Machine-learning estimates for real and hypothetical materials

terbium nickel gallium selenide Tb3NiGaSe7 (P63, #173)
functional: ML-r2SCAN
remark: 4f levels left out
estimated slope of the minimum direct gap vs. ln(V/V_0): 1.41 eV

LuSc3C2S2 (P3m1, #156)
functional: ML-r2SCAN
estimated slope of the minimum direct gap vs. ln(V/V_0): 2.20 eV

CrSb(TaO4)2 (P21/m)
functional: ML-r²SCAN+U
estimated slope of the minimum direct gap vs. ln(V/V_0): -0.55 eV

Ca5Mg4Bi2SbP3 (P3m1)
functional: ML-r²SCAN+rVV10
estimated slope of the minimum direct gap vs. ln(V/V_0): -0.29 eV

C27H34V6RuSi3 (R3, #146)
functional: ML-r²SCAN+rVV10
estimated slope of the minimum direct gap vs. ln(V/V_0): -0.04 eV

Ba3Te2O9 (R-3c)
functional: ML-r²SCAN+rVV10
estimated slope of the minimum direct gap vs. ln(V/V_0): -2.65 eV

Na2W3Te3O16 (C2, #5)
functional: ML-r2SCAN
estimated slope of the minimum direct gap vs. ln(V/V_0): 3.45 eV

sodium vanadium chloride NaV2Cl7 (C2, #5)
functional: ML-r²SCAN+U+rVV10
estimated slope of the minimum direct gap vs. ln(V/V_0): 0.70 eV

CaAu2SiSe4 (I222)
functional: ML-r²SCAN+rVV10
estimated slope of the minimum direct gap vs. ln(V/V_0): 5.75 eV

Ba3Mo2Se3S4 (R-3c, #167)
functional: ML-r²SCAN+rVV10
estimated slope of the minimum direct gap vs. ln(V/V_0): 1.01 eV

protactinium indium selenide PaIn3Se4 (R-3m, #166)
functional: ML-r²SCAN+rVV10
estimated slope of the minimum direct gap vs. ln(V/V_0): 2.86 eV

Sr4Al6O12S (I-43m, #217)
functional: ML-r2SCAN
estimated slope of the minimum direct gap vs. ln(V/V_0): -4.73 eV

CaCrAs2O7 (C2, #5)
functional: ML-r²SCAN+U
estimated slope of the minimum direct gap vs. ln(V/V_0): -0.01 eV

K3La2Se3O6F9 (Pc, #7)
functional: ML-r2SCAN
estimated slope of the minimum direct gap vs. ln(V/V_0): 0.47 eV

PtTe2S6 (C2, #5)
functional: ML-r²SCAN+rVV10
estimated slope of the minimum direct gap vs. ln(V/V_0): 2.32 eV

KBa4In3P6 (C2/m)
functional: ML-r²SCAN+rVV10
estimated slope of the minimum direct gap vs. ln(V/V_0): -0.75 eV

ThTeS (Pnma, #62)
functional: ML-r²SCAN+rVV10
estimated slope of the minimum direct gap vs. ln(V/V_0): 3.70 eV

LaAg3P2Se8 (C2/c, #15)
functional: ML-r2SCAN
estimated slope of the minimum direct gap vs. ln(V/V_0): 0.88 eV

rubidium sodium manganese chloride Rb3NaMnCl6 (R-3c, #167)
functional: ML-r²SCAN+U+rVV10
estimated slope of the minimum direct gap vs. ln(V/V_0): 0.46 eV

Cr(CaF4)2 (C2/m, #12)
functional: ML-r²SCAN+U+rVV10
estimated slope of the minimum direct gap vs. ln(V/V_0): 0.08 eV

RhBrCl2 (C2/m)
functional: ML-r²SCAN+rVV10
estimated slope of the minimum direct gap vs. ln(V/V_0): 0.32 eV

CaSb2O6 (P-31m)
functional: ML-r2SCAN
estimated slope of the minimum direct gap vs. ln(V/V_0): -4.24 eV

strontium scandium sulfide SrSc2S4 (P1, #1)
functional: ML-r2SCAN
estimated slope of the minimum direct gap vs. ln(V/V_0): 2.54 eV

barium vanadium oxide BaV2O6 (Pnma, #62)
functional: ML-r2SCAN
estimated slope of the minimum direct gap vs. ln(V/V_0): -0.24 eV

Sr2ScF8 (C2/m)
functional: ML-r2SCAN
estimated slope of the minimum direct gap vs. ln(V/V_0): 0.41 eV

nickel tin fluoride Ni2SnF8 (C2/m, #12)
functional: ML-r2SCAN
estimated slope of the minimum direct gap vs. ln(V/V_0): -1.18 eV

calcium cadmium hafnium sulfide Ca2Cd2HfS5 (C2/m, #12)
functional: ML-r2SCAN
estimated slope of the minimum direct gap vs. ln(V/V_0): 1.42 eV

C4H14N2O6P2Zn2 (P21/c)
functional: ML-r²SCAN+rVV10
estimated slope of the minimum direct gap vs. ln(V/V_0): -2.43 eV

magnesium indium gallium selenide MgInGaSe4 (I-4, #82)
functional: ML-r²SCAN+rVV10
estimated slope of the minimum direct gap vs. ln(V/V_0): -1.97 eV

C8H12MnN2O4S (Pmc21, #26)
functional: ML-r²SCAN+rVV10
estimated slope of the minimum direct gap vs. ln(V/V_0): 3.50 eV

VO(TaO4) (P4/n, #85)
functional: ML-r²SCAN+rVV10
estimated slope of the minimum direct gap vs. ln(V/V_0): 0.33 eV

BiGaSiO5 (C2/c, #15)
functional: ML-r2SCAN
estimated slope of the minimum direct gap vs. ln(V/V_0): -3.85 eV